Estimates from a network trained on simulations for possibly hypothetical materials (not first-principles results)

With ML-DFT (r2SCAN), we obtain for a (110) slab of Li6CaUW3O16 (P-1) (from the bulk band edges) an ionization potential of 6.9 eV.
With ML-DFT (r2SCAN), we obtain for a (11-1) slab of Sc2Hf2O7 (scandium hafnium oxide) (C2/m) (from the bulk band edges) an ionization potential of 7.3 eV.